These calculated values have been blurred a little, so none is exact.

Method: approximate HSE06 + SOC; property: valence band offset (Cd<sub>0.1875</sub>Mg<sub>0.8125</sub>S relative to MgS); structure: the Mg<sub>0.8125</sub>Cd<sub>0.1875</sub>S/MgS heterojunction, (001) orientation, at the in-plane lattice constant of MgS; value: 0.57 eV.
Checked the approximate HSE06 + SOC valence band offset (Si<sub>0.78125</sub>Ge<sub>0.21875</sub> relative to Si<sub>0.46875</sub>Ge<sub>0.53125</sub>) for the Ge<sub>0.21875</sub>Si<sub>0.78125</sub>/Ge<sub>0.53125</sub>Si<sub>0.46875</sub> heterojunction, (110) orientation, at the in-plane lattice constant of Si and got -0.39 eV.
For the AlSb/Ga<sub>0.5</sub>Al<sub>0.5</sub>Sb heterojunction, (001) orientation, at the in-plane lattice constant of Al<sub>0.5</sub>Ga<sub>0.5</sub>Sb, we find the approximate HSE06 + SOC valence band offset (AlSb relative to Al<sub>0.5</sub>Ga<sub>0.5</sub>Sb) to be about -0.41 eV.
Evaluating the valence band offset (In<sub>0.75</sub>Al<sub>0.25</sub>As relative to AlAs<sub>0.4375</sub>Sb<sub>0.5625</sub>) for the Al<sub>0.25</sub>In<sub>0.75</sub>As/AlSb<sub>0.5625</sub>As<sub>0.4375</sub> heterojunction, (110) orientation, at the in-plane lattice constant of InP with approximate HSE06 + SOC gives -0.17 eV.
Modelling PbSnO3/BaTiO3 on PbSnO3(001) with approximate dielectric-dependent hybrid + SOC, one finds that the valence band offset (PbSnO<sub>3</sub> relative to BaTiO<sub>3</sub>) is about 0.2 eV.
Next is the Ge/Ga<sub>0.5</sub>Al<sub>0.5</sub>As heterojunction, (110) orientation, at the in-plane lattice constant of Ge, where approximate HSE06 + SOC puts the valence band offset (Ge relative to Al<sub>0.5</sub>Ga<sub>0.5</sub>As) at about 0.58 eV.
Going by approximate HSE06 + SOC, the valence band offset (CdS<sub>0.5625</sub>Se<sub>0.4375</sub> relative to Hg<sub>0.6875</sub>Mg<sub>0.3125</sub>S<sub>0.6875</sub>Se<sub>0.3125</sub>) for the CdSe<sub>0.4375</sub>S<sub>0.5625</sub>/Hg<sub>0.6875</sub>Mg<sub>0.3125</sub>S<sub>0.6875</sub>Se<sub>0.3125</sub> heterojunction, (001) orientation, at the in-plane lattice constant of InP should be about -0.22 eV.
The approximate HSE06 + SOC functional places the valence band offset (GaAs relative to Al<sub>0.0625</sub>Ga<sub>0.9375</sub>As<sub>0.875</sub>Sb<sub>0.125</sub>) for the GaAs/Al<sub>0.0625</sub>Ga<sub>0.9375</sub>As<sub>0.875</sub>Sb<sub>0.125</sub> heterojunction, (001) orientation, at the in-plane lattice constant of GaAs at about -0.18 eV.
The approximate dielectric-dependent hybrid + SOC data give the valence band offset (YInO<sub>3</sub> relative to Ba<sub>0.5</sub>Sr<sub>0.5</sub>TiO<sub>3</sub>) for the YInO<sub>3</sub>/Sr<sub>0.5</sub>Ba<sub>0.5</sub>TiO<sub>3</sub> heterojunction, (001) orientation, at the in-plane lattice constant of Ba<sub>0.5</sub>Sr<sub>0.5</sub>TiO<sub>3</sub> as -0.3 eV.
[approximate HSE06 + SOC] The valence band offset (Hg<sub>0.4375</sub>Mg<sub>0.5625</sub>S<sub>0.75</sub>Te<sub>0.25</sub> relative to MgSe<sub>0.9375</sub>Te<sub>0.0625</sub>) for the Hg<sub>0.4375</sub>Mg<sub>0.5625</sub>S<sub>0.75</sub>Te<sub>0.25</sub>/MgTe<sub>0.0625</sub>Se<sub>0.9375</sub> heterojunction, (001) orientation, at the in-plane lattice constant of InP is 0.50 eV.
